Q: What does ML-r2SCAN and r2SCAN+rVV10 give for ZrSe2O8 (space group C2/m)?
A: The normal-incidence reflectance below the band gap is 0.082.

Q: What does ML-HSE06 give for BeSnO3 (space group R-3)?
A: The normal-incidence reflectance below the band gap is 0.095.

Task: estimate the ML-HSE06 result for orthorhombic strontium ruthenium chloride Sr$_5$Ru$_3$Cl$_{14}$ (space group Cccm).
Answer: normal-incidence reflectance below the band gap 0.094

Task: estimate the ML-HSE06 result for monoclinic Ag$_2$HgSiTeS$_3$ (space group Cm).
Answer: normal-incidence reflectance below the band gap 0.206

Task: estimate the ML-HSE06 result for hexagonal gadolinium nitride GdN (space group P6$_3$mc).
Answer: normal-incidence reflectance below the band gap 0.176

Task: estimate the ML-r2SCAN and r2SCAN+rVV10 result for orthorhombic Ca$_3$SbAs (space group Pmmn).
Answer: normal-incidence reflectance below the band gap 0.239

Q: What does ML-HSE06 give for triclinic strontium ruthenium oxide Sr$_2$Ru$_7$O$_{18}$ (space group P$\bar{1}$)?
A: The normal-incidence reflectance below the band gap is 0.261.

Q: What does ML-HSE06 give for cubic SrGeF$_6$ (space group Fm$\bar{3}$m)?
A: The normal-incidence reflectance below the band gap is 0.0240.

Task: estimate the ML-HSE06 result for Ba2AlFeCoO7 (space group P21/m).
Answer: normal-incidence reflectance below the band gap 0.124

Q: What does ML-HSE06 give for monoclinic tantalum niobium bismuth oxide TaNbBi$_2$O$_8$ (space group P2/c)?
A: The normal-incidence reflectance below the band gap is 0.160.

Q: What does ML-HSE06 give for orthorhombic Cu$_3$PGe$_2$S$_2$ (space group Pmn2$_1$)?
A: The normal-incidence reflectance below the band gap is 0.280.

Task: estimate the ML-HSE06 result for rhombohedral yttrium chromium oxide Y$_3$CrO$_6$ (space group R$\bar{3}$).
Answer: normal-incidence reflectance below the band gap 0.103

Q: What does ML-HSE06 give for triclinic HfZr$_2$As$_3$O$_9$F$_3$ (space group P1)?
A: The normal-incidence reflectance below the band gap is 0.083.

Q: What does ML-HSE06 give for Na3AsSe2S2 (space group Pmn21)?
A: The normal-incidence reflectance below the band gap is 0.116.

Q: What does ML-r2SCAN+U and HSE06 give for monoclinic CoP$_2$O$_6$ (space group C2/c)?
A: The normal-incidence reflectance below the band gap is 0.0577.

Task: estimate the ML-HSE06 result for MgSc2S4 (space group Fd-3m).
Answer: normal-incidence reflectance below the band gap 0.158

Q: What does ML-r2SCAN give for rhombohedral CaZn$_3$(CO$_3$)$_4$ (space group R$\bar{3}$)?
A: The normal-incidence reflectance below the band gap is 0.074.

Q: What does ML-r2SCAN and r2SCAN+rVV10 give for orthorhombic Sr$_3$TiN$_3$H (space group Cmcm)?
A: The normal-incidence reflectance below the band gap is 0.164.

Task: estimate the ML-HSE06 result for monoclinic Ag$_2$Cr$_3$Te$_3$O$_{16}$ (space group C2).
Answer: normal-incidence reflectance below the band gap 0.148

Q: What does ML-r2SCAN give for K2Sr3O4 (space group C2/c)?
A: The normal-incidence reflectance below the band gap is 0.078.

Q: What does ML-HSE06 give for ZnCd3Se4 (space group I-43m)?
A: The normal-incidence reflectance below the band gap is 0.178.

Task: estimate the ML-r2SCAN and r2SCAN+rVV10 result for monoclinic LaSb$_3$S$_6$ (space group P2$_1$/m).
Answer: normal-incidence reflectance below the band gap 0.247

Q: What does ML-HSE06 give for tetragonal silver cadmium fluoride Ag$_2$CdF$_4$ (space group P$\bar{4}$2m)?
A: The normal-incidence reflectance below the band gap is 0.0610.

Q: What does ML-r2SCAN give for monoclinic LaC$_5$O$_9$ (space group P2$_1$/c)?
A: The normal-incidence reflectance below the band gap is 0.0630.

Task: estimate the ML-r2SCAN and r2SCAN+rVV10 result for monoclinic CdCeN$_3$H$_6$Br$_3$ (space group C2/c).
Answer: normal-incidence reflectance below the band gap 0.112

Task: estimate the ML-r2SCAN and r2SCAN+rVV10 result for rhombohedral thallium yttrium telluride TlYTe$_2$ (space group R$\bar{3}$m).
Answer: normal-incidence reflectance below the band gap 0.247

Q: What does ML-HSE06 give for tetragonal LaSCl (space group P4/nmm)?
A: The normal-incidence reflectance below the band gap is 0.144.

Task: estimate the ML-HSE06 result for orthorhombic rubidium nickel telluride Rb$_2$Ni$_3$Te$_4$ (space group Fmmm).
Answer: normal-incidence reflectance below the band gap 0.211

Task: estimate the ML-r2SCAN result for CdGaCl4 (space group P-42c).
Answer: normal-incidence reflectance below the band gap 0.077

Task: estimate the ML-HSE06 result for monoclinic BaSeO$_3$ (space group P2$_1$/m).
Answer: normal-incidence reflectance below the band gap 0.078

Task: estimate the ML-HSE06 result for trigonal strontium manganese fluoride Sr$_2$MnF$_6$ (space group P$\bar{3}$m1).
Answer: normal-incidence reflectance below the band gap 0.0415

Task: estimate the ML-HSE06 result for hexagonal SrYbGe$_4$N$_7$ (space group P6$_3$mc).
Answer: normal-incidence reflectance below the band gap 0.148